In place of calculations or measurements, all entries below give a machine-learned model's estimate of what the named method would yield. Some random noise has been added.

In this work, the interfacial dopant segregation energy for a single arsenic atom replacing Si at the plane of contact between Zr and Si(111) (remark: an idealized interface) at the estimated r2SCAN meta-GGA level is -1.0 eV.
Using estimated r2SCAN meta-GGA, we find that the interface segregation energy (lowest-energy interface site minus semiconductor bulk site) for the PtZn (relaxed from COD 1522602)/SiGe(110) heterointerface hosting a substitutional antimony atom (remark: an idealized interface) is -1.0 eV.
The estimated r2SCAN+rVV10 value of the relaxed work of separation (impurity left on the energetically preferred surface) for ε-TaN-structured TaN(10-11) covered first with fluorine at a coverage of 1.17 ML and then with Y(0001) (remark: this method has passed no lab check, and failed one on pairs that react) is 2.2 J m⁻².
Modelling the arsenic–barium complex (As_Ge–Ba_Ge) in zinc blende Si₀.₅Ge₀.₅ (modeled as an ordered alloy) with estimated HSE06 hybrid DFT, one finds that the association energy (isolated defects minus complex) for neutral pair from neutral constituents is 1.4 eV.
In the case of a film of Pt(001) on WO3(010) with 12.6 boron atoms per square nanometre at the interface (remark: this method failed a lab check: a work of adhesion's change between two substrates), the relaxed interfacial work of separation from estimated r2SCAN+rVV10 is 1.1 J m⁻².
Within estimated HSE06 hybrid DFT, the complex binding energy for neutral pair from neutral constituents (positive = bound) for an interstitial fluorine atom next to an interstitial scandium atom in c-boron nitride comes to about 5.2 eV.
The segregation energy (energy change on moving the dopant from inside the semiconductor to its most stable interface site) for indium on the Si sublattice at the buried interface of a-TaYO4-covered Si(001) (remark: an idealized interface; a learned potential made the glass), according to estimated r2SCAN meta-GGA, is 0.3 eV.
The estimated r2SCAN meta-GGA value of the segregation energy (minimum dopant energy over interface sites minus its energy within the semiconductor) for the selenium-on-Si substitution at the buried interface of a-ErLaO3-covered Si(001) (remark: an idealized interface; a learned potential made the glass) is about -1.4 eV.
In the estimated r2SCAN+rVV10 description of a film of Pt(111) on VN(001) with nitrogen at a coverage of 1/4 ML at the interface (remark: this method has passed no lab check, and failed one on pairs that react), the relaxed separation energy per unit area is 2.0 J m⁻².
Property: interstitial trapping energy (energy before capture minus energy after, neutral charge states throughout); system: interstitial silver trapped by a dopant-vacancy complex of composition S3V in α-germanium; estimated HSE06 hybrid DFT value: about 2.8 eV.
